non-crystalline Si0.75Ta0.18Zr0.07Ox / ML-r2SCAN+rVV10 (remark: a learned potential made the glass) / density 3.36 g/cc
Ca4NiO5 (calcium nickel oxide) [#59], (010) slab / ML-r2SCAN+U+rVV10 / ionisation energy 4.04 eV
SrV4O8 (strontium vanadium oxide) [#12] / ML-r2SCAN+U and HSE06 / total (electronic + ionic) dielectric constant 14.4
Cu3TaS4 [P-43m], interstitial H / ML-r2SCAN with HSE06 band edges (remark: further charges may be stable) / donor level (0/+) above Ev 1.34 eV
non-crystalline Y0.66Si0.2Ta0.14Ox / ML-DFT-r2SCAN (remark: a learned potential made the glass) / ε(0) 16.0
intermetallic Ba2Pt4Ga5 [#139] / ML-DFT-r2SCAN / plasma frequency ωp 3.57 eV
ordered LaSb0.5As0.5 [#129] / ML-DFT-r2SCAN / bulk modulus K 61 GPa
Tl3Zn2MnF9 (thallium zinc manganese fluoride) [#2] / ML-r2SCAN+U / electron effective mass m* 0.54 m₀
In0.25Ga0.75As0.1875Sb0.8125/In0.125Al0.875Sb on InP(110) / ML-HSE06 + spin-orbit coupling (remark: this method failed a lab check) / valence band lineup (first layer measured from the second layer) 0.27 eV
AgCl2F4Na7 [#43] / ML-DFT-r2SCAN / heat of formation -2.22 eV per atom
F-43m GaAs(110) on I4/m CsAgO(100) / ML-r2SCAN+rVV10 with HSE06 band edges / valence band lineup (film measured from the substrate) 0.21 eV
Ca2Cr2Ge3 [Cmcm] / ML-DFT-r2SCAN / plasma frequency ωp 1.82 eV
Lu3ZrTlGe3O14 [P2/m] / ML-DFT-r2SCAN / isotope-pure κph at T = 300 K, averaged over directions (BTE, r2SCAN) 3.7 W/(m·K)
Sc12Ni6Bi [Im-3] / ML-DFT-PBEsol / modulus of rigidity (G) 32.1 GPa
U2ZnSb3 (uranium zinc antimonide) [#115], (113) slab / ML-DFT-r2SCAN / work function 4.03 eV
interface of K0.5Ag0.5NbO3 with Ba0.5Sr0.5Zr0.75Sn0.25O3, (001) orientation, at the in-plane lattice constant of LaAl0.75In0.25O3 / an ML model of a dielectric-dependent hybrid + spin-orbit coupling (remark: this method failed a lab check) / valence band lineup (first layer measured from the second layer) 0.94 eV
Ba2La2Na3O9Ta [#46] / ML-DFT-r2SCAN / total (electronic + ionic) dielectric constant 18.9
amorphous SiO2/HfO2 with a mixed-oxide dipole layer (75% Sc, 25% Sr) / ML-DFT-r2SCAN (remark: a learned potential made the glass; this method failed a lab check; the HfO2 is largely crystalline) / ΔVth -0.453 V
BaY2Se4 (barium yttrium selenide) [#62], calculated at 300 K / ML-r2SCAN+rVV10 / isotope-pure lattice thermal conductivity (LTC) 2.66 W/(m·K)
ordered Ba0.2Ca0.8S [#12], calculated at 300 K / ML-DFT-r2SCAN / isotope-pure lattice thermal conductivity (LTC) 4.8 W/(m·K)
MgCdZn2Se4 [I-42m], Fe on Mg's site / ML-r2SCAN+rVV10 with HSE06 band edges (remark: further charges may be stable) / acceptor level (-/0) above Ev 2.67 eV
interface of In0.625Ga0.375As0.4375P0.5625 with Zn0.4375Mg0.5625Se, (001) orientation, at the in-plane lattice constant of ZnTe / ML-HSE06 + spin-orbit coupling (remark: this method failed a lab check) / valence band lineup (first layer measured from the second layer) 1.11 eV
In(SeH)Se [Pc] / ML-r2SCAN and r2SCAN+rVV10 / total (electronic + ionic) dielectric constant 9.4
CoV2Se4 (cobalt vanadium selenide) [#12] / ML-DFT-HSE06 / predicted band gap 0.83 eV